delafossite PtCoO2(0001)/monoclinic Ba2Bi2O5(100) junction by ML-r2SCAN+rVV10 (remark: this method failed a lab check) → work of separation (WoS) 2.13 J/m^2
TaPtTe3(0001) slab (space group #143) by ML-r2SCAN+rVV10 → surface energy 0.19 J/m^2
Sc2Si3Ni5As2 (space group #44) by ML-r2SCAN meta-GGA → K_0 152 GPa
amorphous In93Cu7 oxide by ML-r2SCAN meta-GGA (remark: a learned potential made the glass) → static relative permittivity ε_r 16.0
MnGaRuO6 (space group #2), absolute temperature 300 K by ML-r2SCAN+U → k_L (no isotope scattering) 13.6 W m-1 K-1
ZnTa2O6 (space group Pbcn), O vacancy, in the growth that favours it most by ML-r2SCAN with HSE06 band edges (remark: further charges may be stable) → formation energy for E_F in the middle of the band gap -0.55 eV
GaP0.1875As0.8125–Ga0.4375Al0.5625As heterointerface, strained to Si0.5Ge0.5 (001) by ML-HSE06 + spin-orbit coupling (remark: this method failed a lab check) → valence band offset E_v(GaAs0.8125P0.1875) − E_v(Al0.5625Ga0.4375As) 0.22 eV
Ca3La2N4 (space group #12) by ML-r2SCAN meta-GGA → estimated energy band gap 0.32 eV